compound	space group	system	functional	remark	result
Ni5VLi2H3	P2_1/m	-	ML-r2SCAN	-	bulk modulus B0 140 GPa
Pd3Zr2Si	P6_3/mmc	-	ML-r2SCAN	-	bulk modulus B0 176 GPa
Ba32GeRu2Se2O35	Im-3m	-	ML-r2SCAN	-	shear modulus μ 36 GPa
TiCd2Te4	Pmma	-	ML-r2SCAN	-	formation energy -0.6 eV per atom
La2MgSi3Pd2Pt2	P-4m2	-	ML-r2SCAN	-	formation energy -1.0 eV per atom
Zn3P2O8	P2_1/c	at 300 K	ML-r2SCAN	-	lattice thermal conductivity without isotope scattering 1.5 W m-1 K-1
CaMg2Bi2(10-11)/CuGaS2(110)	-	-	ML-r²SCAN+rVV10	this method failed a lab check	work of interfacial separation 0.6 J/m^2
MoRh3 contact on BeTe(001)	-	-	ML-r2SCAN	-	interfacial energy 1.0 J/m^2
Y2O3	C2/m	oxygen-site nitrogen	ML-r²SCAN with HSE06 band edges	further charges may be stable	(0/-) defect level above the top of the valence band 2.0 eV
ordered In0.75Al0.25As	P-43m	indium-site copper	ML-HSE06	further charges may be stable	(0/-) defect level above the top of the valence band 0.1 eV
4H-SiC–a-Ta0.9Ge0.1O2.45 interface	-	-	ML-r²SCAN with hybrid band edges	a learned potential made the glass; this method failed a lab check	conduction band discontinuity ΔEc (positive if higher in the insulator) 0.4 eV
SnZnNaAs	P2_12_12_1	-	ML-r2SCAN	without LO-TO splitting	ω_max(Γ) 232 cm⁻¹
zinc in hexagonal close-packed cobalt at 850 K	-	-	ML-r2SCAN	-	GB segregation free energy -0.1 eV
Cu8Sc3La	P1	-	ML-r2SCAN	-	ωp 2.9 eV
Ti2N contact on 6H-SiC(000-1)	-	-	ML-r²SCAN with HSE06 band edges	this method failed a lab check	electron injection barrier 1.3 eV
Sn2CuCaO6	P2_1/c	-	ML-r²SCAN and HSE06	-	static dielectric constant ε0 14